Machine-learning estimates, not calculations

NdCd(110) [Pm-3m] with a Cu6Sn5(110) [C2/c] overlayer
functional: ML-r2SCAN+rVV10
work of separation: 2.11 J/m²

BeSe(111)A [F-43m] with a TiB(101) [Pnma] overlayer
functional: ML-r2SCAN+rVV10
remark: this method failed a lab check: work of separation
work of separation: 2.47 J/m²

FeNi3(100) [Pm-3m] with a NdZn(100) [Pm-3m] overlayer
functional: ML-r2SCAN+rVV10
work of separation: 4.18 J/m²

CuBS2(101) [I-42d] with a W(110) [Im-3m] overlayer
functional: ML-r2SCAN+rVV10
remark: this method failed a lab check: work of separation
work of separation: 2.85 J/m²